Estimated by a model fitted to DFT

Task: estimate the ML-r2SCAN+rVV10 result for the copper(100)/Ag₃Sn(100) interface.
Answer: work of separation (WoS) 2.53 J m⁻²